Neural-network predictions for known or invented materials (not calculations):

At the ML-r²SCAN level, Ba6 K1 O6 Sc2 in #139 shows a volume of 29 Å³/atom. At the ML-r²SCAN+rVV10 level, ordered Ba0.5Sr0.5BeBr4 in #2 shows a volume of 31 Å³/atom. At the ML-r²SCAN+rVV10 level, Cl4 I4 La3 O8 Sc5 in #35 shows a volume of 22 Å³/atom. At the ML-r²SCAN+rVV10 level, Cr1 Ga3 Se6 in #11 shows a volume of 23 Å³/atom. According to ML-HSE06+D3, Pb2 S1 Se4 Sn2 in #164 has a volume of 25 Å³/atom. According to ML-r²SCAN, B2 O3 in #8 has a volume of 9.1 Å³/atom. At the ML-r²SCAN level, B2 Ba1 Be2 O6 in #10 shows a volume of 11 Å³/atom. At the ML-r²SCAN level, Ge1 O12 Rb2 Te3 in #5 shows a volume of 14 Å³/atom. According to ML-r²SCAN, As1 Cs1 Mg1 O4 in #33 has a volume of 18 Å³/atom. At the ML-r²SCAN+rVV10 level, Li1 O6 P1 U1 in #1 shows a volume of 14 Å³/atom. According to ML-r²SCAN0, Na2 O7 W2 in #74 has a volume of 12 Å³/atom. According to ML-r²SCAN+rVV10, LaZn2InO8 in Cmmm has a volume of 12 Å³/atom. According to ML-r²SCAN, H1 Mo4 N3 in #194 has a volume of 9.8 Å³/atom. At the ML-r²SCAN level, Ba6PtAu5 in Cmmm shows a volume of 31 Å³/atom. According to ML-r²SCAN, Hf5 Pt1 Rh4 in #123 has a volume of 17 Å³/atom. According to ML-r²SCAN, N4 Ta5 in #166 has a volume of 12 Å³/atom.